Calculated results with some random noise added

- wurtzite AlN, nearest-neighbor pair of a Zr_Al substitution and O on the N site: approximate HSE06 E_C − ε(0/-1) 0.61 eV